ML-r2SCAN+rVV10 gives CdZn₁₄Al in P6̄m2, #187 an imaginary part of the dielectric constant due to interband transitions at 1 eV of 34.6. ML-r2SCAN+U shifted to the HSE06 gap gives cobaltous chromate in Cmcm, #63 an index of refraction along c at a wavelength of 589 nm of 2.52.